The following values are all machine-learning estimates of the named functional's results, rather than calculations or measurements. Some random noise has been added.

The ML-r2SCAN+rVV10 result for the work of separation (relaxed, with the impurity staying on whichever surface gives the lower energy) of an overlayer of TiN (001) on Ti-terminated 312 MAX-structured Ti₃SiC₂ (0001) with 4.1e14 carbon atoms per square centimetre at the buried interface (remark: this method has passed no lab check, and failed one on pairs that react) is 2.1 J m-2.
Result for Bi (0001) on N-terminated TaN (10-12) (tungsten carbide type) with a sheet density of 1.4e15 boron atoms per cm² between them (remark: not checked against measurements), ML-DFT-r2SCAN level, relaxed interfacial work of separation: 0.21 J m-2.
For the interface between Nb (110) and matlockite-structured LaOCl (001) containing 1/4 ML of aluminum (remark: this method failed a lab check: a work of adhesion's change between two substrates), the work of separation at the ML-r2SCAN+rVV10 level of theory is about 0.48 J m-2.
Result for a film of Cu (001) on rock salt-structured TiN (001) with boron at a dose of 2.5e14 cm^-2 at the interface (remark: this method has passed no lab check, and failed one on pairs that react), ML-r2SCAN+rVV10 level, separation energy per unit area (after relaxation, impurity kept on the side that minimizes the energy): about 2.5 J m-2.
We consider W (110)/Co2Si-structured Ni₂Si (210) with manganese at 8.9 atoms per nm² between film and substrate (remark: not checked against measurements), for which the ML-DFT-r2SCAN relaxed separation work (lower of the values for leaving the impurity on the film or on the substrate) is about 4.1 J m-2.
With the ML-r2SCAN+rVV10 functional, the interfacial work of separation (both surfaces relaxed, impurity retained by the one that binds it more strongly) for the Au (001)/rhombohedral MoB2-structured MoB₂ (10-14) stack with phosphorus at an areal density of 2.9 nm^-2 between the layers (remark: this method has passed no lab check, and failed one on pairs that react) works out to about 2.1 J m-2.
ML-r2SCAN+rVV10 predicts the relaxed film-substrate work of separation for Ir (111) in contact with anti-CdI2-structured Ta₂C (0001) across an interface containing 8.6e14 oxygen atoms per square centimetre (remark: this method has passed no lab check, and failed one on pairs that react) to be 1.2 J m-2.
Property: relaxed work of separation (impurity left on the energetically preferred surface); system: B-terminated aluminium diboride-structured ZrB₂ (0001) covered first with titanium impurities at 7.7e14 cm⁻² and then with Ru (0001) (remark: this method has passed no lab check, and failed one on pairs that react); ML-r2SCAN+rVV10 value: 5.0 J m-2.
Using ML-DFT-r2SCAN, we find that the interfacial work of separation for Sc (0001) in contact with Ta-terminated CuAl2-structured Ta₂B (001) across an interface containing chlorine impurities at 8.5e14 cm⁻² (remark: not checked against measurements) is 0.47 J m-2.
